Estimated by a model fitted to DFT

According to ML-r²SCAN+rVV10, Pm-3m ScPt3(110) on Fd-3m La2Zr2O7(110) (remark: this method failed a lab check: work of separation) has an ideal work of separation of 1.43 J/m^2.
At the ML-r²SCAN+rVV10 level, R-3m B13C2(0001)/I4/mmm TiAl3(112) shows an ideal work of separation of 3.91 J/m^2.
According to ML-r²SCAN+rVV10, I4/mmm NbPd3(112)/P63/mmc Cr2AlC(0001) has an ideal work of separation of 5 J/m^2.
At the ML-r²SCAN+rVV10 level, P4mm PbTiO3(100)/P-4m2 AlGaAs2(100) [zincblende (110)] shows an ideal work of separation of 0.99 J/m^2.
At the ML-r²SCAN+rVV10 level, C2 Ni5Ge3(100)/Fm-3m NaF(100) (remark: this method failed a lab check: work of separation) shows an ideal work of separation of 0.65 J/m^2.
At the ML-r²SCAN+rVV10 level, F-43m CdTe(110)/I-42d CuAlSe2(110) shows an ideal work of separation of 0.36 J/m^2.
According to ML-r²SCAN+rVV10, P63/mcm Ti5Si3(0001) on P-3m1 ZrSe2(0001) (remark: this method failed a lab check: work of separation) has an ideal work of separation of 1.8 J/m^2.
At the ML-r²SCAN+rVV10 level, P4/nmm TmOI(001) on P21/c LaTaO4(100) shows an ideal work of separation of 0.38 J/m^2.
According to ML-r²SCAN+rVV10, Fm-3m CoSi2(110) on P-3m1 ZrS2(0001) (remark: this method failed a lab check: work of separation) has an ideal work of separation of 0.66 J/m^2.
At the ML-r²SCAN+rVV10 level, Cmcm NiB(010) on F-43m BP(100) (remark: this method failed a lab check: work of separation) shows an ideal work of separation of 2.72 J/m^2.
According to ML-r²SCAN+rVV10, R-3c Ga2O3(10-11)/C2/c LiTa3O8(010) has an ideal work of separation of 1.79 J/m^2.
According to ML-r²SCAN+rVV10, P-3m1 Sb2Te(0001)/I4/mmm Ca4P2O(001) (remark: this method failed a lab check: work of separation) has an ideal work of separation of 0.42 J/m^2.